| formula | symmetry | case | theory | remark | result |
|---|---|---|---|---|---|
| (01-14) Co3HfSc2 surface | P-3m1, No. 164 | - | ML-RPBE | - | H adsorption energy (RPBE) -0.84 eV |
| melt-quenched amorphous antimony-tellurium-selenium (68 at.% Sb, 26 at.% Te and 6 at.% Se) | - | - | ML-r2SCAN with HSE06's shift | a learned potential made the glass; this method failed a lab check | predicted Tauc gap energy ET 0.31 eV |
| melt-quenched amorphous Al37.7Ca9.4O26.4N26.4 | - | - | ML-r2SCAN+rVV10 | a learned potential made the glass | density 3.01 g/cm3 |
| ML GeS supported on Re(10-10) | - | - | ML-r2SCAN+rVV10 | - | work per unit area to rigidly separate the interface 3.63 J m-2 |
| ML Sb2Te3 supported on TiC(100) | - | - | ML-r2SCAN+rVV10 | - | work per unit area to rigidly separate the interface 0.48 J m-2 |
| NbCs2AtBr5 | Fmm2, No. 42 | - | ML-r2SCAN+rVV10 | - | ΔEf -1.48 eV/atom |
| TiAl(101) on BaSO4(100) (baryte structure) | - | - | ML-r2SCAN+rVV10 with HSE06 band edges | - | electron Schottky barrier 2.58 eV |
| Co2Si/Si(100), with Te segregation | - | - | ML-r²SCAN | - | specific interfacial energy 0.84 J m-2 |
| Cu11Sr2SbN6 | P4/mmm, No. 123 | - | ML-r²SCAN | - | bulk elastic modulus 109 GPa |
| (010) Cd2Sb2Te5 surface | Cm, No. 8 | - | ML-r2SCAN+rVV10 | - | surface energy 0.47 J m-2 |
| BiSrLu | F-43m, No. 216 | - | ML-r2SCAN+rVV10 | - | bulk elastic modulus 38.5 GPa |
| (12-32) Ga3ScO6 surface | R3, No. 146 | from the bulk band edges | ML-HSE | - | VBM depth below vacuum 8.20 eV |
| amorphous SiO2/HfO2 with an oxide layer of 50% Al and 50% Ra | - | - | ML-r²SCAN | a learned potential made the glass; this method failed a lab check; the HfO2 is largely crystalline | threshold-voltage change (ΔVTH) -0.607 V |
| LiZn(111) on top of HgIn(01-12) | - | - | ML-r2SCAN+rVV10 | this method failed a lab check | work of interfacial separation 1.36 J m-2 |
| amorphous Si55Sc33La12 oxide | - | - | ML-HSE | a learned potential made the glass | predicted Eg including tail states 5.68 eV |
| GaSi4As | P6_3mc, No. 186 | - | ML-HSE | - | ion-clamped dielectric constant 10.9 |
| lutetium oxide | R-3c, No. 167 | interstitial Rh atom (Rh_i) | an ML model of the study of a defect (r2SCAN, against HSE06's band edges) | further charges may be stable | energy of formation of the defect with the Fermi energy at the gap centre, in the growth limit that favours it 4.11 eV |
| Pt5Cu3Co5Li2S20 | Imma, No. 74 | - | ML-r²SCAN | - | ΔEf -0.57 eV/atom |
| ML BiOBr supported on Cu(110) | - | - | ML-r2SCAN+rVV10 with HSE06 band edges | this method failed a lab check | electron Schottky barrier -0.58 eV |
| I41md TaAs(001) on F-43m TiNiSn(110) | - | - | ML-r2SCAN+rVV10 | this method failed a lab check | work of interfacial separation 4.14 J m-2 |
| Sc3Si5/InGaAs2(110) | - | - | ML-r2SCAN with HSE06 band edges | this method failed a lab check | electron Schottky barrier -0.22 eV |
| (110) GaZnRuCo surface | F-43m, No. 216 | - | ML-RPBE | - | CH3 adsorption energy (RPBE) 0.78 eV |
| melt-quenched amorphous Nb16.8Zr8.2Ge5.5O69.5 | - | - | ML-r2SCAN+rVV10 | a learned potential made the glass | density 4.56 g/cm3 |
| Br in Ag at 600 K | - | - | ML-r²SCAN | - | grain boundary segregation free energy -0.53 eV |
| amorphous Si58Al42 oxynitride with 20% N | - | - | ML-r2SCAN+rVV10 | a learned potential made the glass | density 2.74 g/cm3 |
| AgZn2O4B | P2_1/c, No. 14 | - | ML-r²SCAN | - | modulus of rigidity 22.6 GPa |
| Sc2ErGd6Pr3O18 | Pbca, No. 61 | - | ML-r2SCAN, quasi-harmonic to first order | - | mean linear thermal expansion coefficient at room temperature from r2SCAN 8.3 ×10⁻⁶ K⁻¹ |
| TmTl(110) on ScNiSb(110) | - | - | ML-r2SCAN+rVV10 with HSE06 band edges | this method failed a lab check; 4f levels left out | electron Schottky barrier 0.18 eV |
| NbMg2CsN3F | Amm2, No. 38 | - | ML-r²SCAN | without LO-TO splitting | highest optical phonon frequency at Γ 823 cm^-1 |
| ThCr4La11N20 | C2, No. 5 | - | ML-r²SCAN | - | modulus of rigidity 60 GPa |
| monolayer MoSe2 on Zr(10-10) | - | - | ML-r2SCAN+rVV10 | - | work per unit area to rigidly separate the interface 2.26 J m-2 |
| amorphous copper-niobium-silicon (50 at.% Cu, 29 at.% Nb and 21 at.% Si) | - | - | ML-r²SCAN | a learned potential made the glass | formation energy per atom (E_form) -0.11 eV/atom |